Output of a DFT surrogate.

ML-DFT-r2SCAN run on Hf3MnPd2 (space group Pmmm) finished: log moment slope with log volume = 3.14